ML-DFT (r2SCAN) predicts that amorphous SiO2/HfO2 with an oxide layer of 50% Ta and 50% V (remark: a learned potential made the glass; this method failed a lab check; the HfO2 is largely crystalline) has a ΔVth of -0.288 V.
ML-DFT (r2SCAN) predicts that amorphous SiO₂/HfO₂ with a mixed-oxide dipole layer (75% Ho, 25% Al) (remark: a learned potential made the glass; this method failed a lab check; the HfO2 is largely crystalline) has a ΔVth of -0.263 V.
ML-DFT (r2SCAN) predicts that the a-SiO₂/a-HfO₂ heterostructure with a ternary oxide interlayer of 50 cation% Sn and 50 cation% Zr at a cation sheet density of 10.9×10¹⁴ cm⁻² (remark: a learned potential made the glass; this method failed a lab check; the HfO2 is largely crystalline) has a ΔVth of -0.101 V.
ML-DFT (r2SCAN) predicts that amorphous SiO2/HfO2 with an oxide layer of 75% Lu and 25% Ga (remark: a learned potential made the glass; this method failed a lab check; the HfO2 is largely crystalline) has a ΔVth of -0.171 V.